Estimates, from a fitted model

By comparison, the ML-estimated band gap of Ag3PrCl6 is 2.86 eV.

In Ti6SiFeC4 (P63/mmc), ML-estimated shear modulus G is 171 gigapascals.

Assume the ML-estimated Young's modulus of neodymium nickel cobalt germanide (NdNi₀.₉₂₀₇Co₀.₀₀₉₃Ge₀.₉₈) is 125 gigapascals.

LiEuFe₄P₄ (P4/mmm, No. 123) | ML-estimated lattice constant a | 3.323 Angstrom

gallium yttrium oxide (Ga₀.₀₁Y₁.₉₉O₃)    ML-estimated formation enthalpy    -4.0 eV/atom

Moreover, CCo₁₂Si₄Te₆ has an ML-estimated elastic stiffness constant C44 of 48.5 GPa.

Example 2.3. SbZr₀.₄₈Ti₀.₅₂Co has an ML-estimated thermal conductivity of 3.21 W m⁻¹ K⁻¹.

Right, the ML-estimated bandgap of Sn₂GeSe₄ is 0.90 eV.